Estimates, from a fitted model

The ML-estimated band gap E_g of Sn0.9Pb2.1O4 equals 2.75 eV. The ML-estimated formation enthalpy of Te2WO7 (P21/c) equals -1.56 eV atom⁻¹. The ML-estimated highest optical mode frequency of Rb8Ge2ReO10 equals 803 wavenumbers. The ML-estimated θ_D of Sm2Ti2S7 (Fd-3m) equals 370 kelvin. The ML-estimated volume per atom of CdHg3Te6C6N6Cl2 equals 24 Å³. The ML-estimated hardness of TaMnSi equals 13 GPa. The ML-estimated band gap E_g of BiSb4Se8 equals 0.89 eV. The ML-estimated band gap E_g of V0.08Ti0.92O2 equals 3.45 eV.